Predictions of a model fitted to DFT for real and hypothetical materials

Zr5Pb3 on ZnO(10-10) by ML-r²SCAN -> γ_int -2.43 J m-2
TiIr on SiGe(001) by ML-r2SCAN with HSE06 band edges (remark: this method failed a lab check) -> electron injection barrier 0.57 eV
W [P63/mmc, no. 194], dilute As impurity by ML-r²SCAN -> solution enthalpy referenced to the pure solute element 1.88 eV
Ag2AlBO4 [P-1, no. 2] by ML-r²SCAN -> electron band mass 0.52 m_e
LuRe2Si3 [P-3m1], neutral Si vacancy, Si-rich by ML-r²SCAN -> formation energy E_f 1.75 eV
Zr3Y on amorphous HfSiO4 by ML-r²SCAN (remark: a learned potential made the glass; this method failed a lab check) -> effective work function 3.75 eV
Li5Fe4CoAs5 [P4/n], (001) surface by ML-r²SCAN -> surface energy γ 0.37 J m-2
CuNiO2 [R-3m, no. 166] by ML-DD-RSH-CAM with spin-orbit coupling -> estimated bandgap 2.82 eV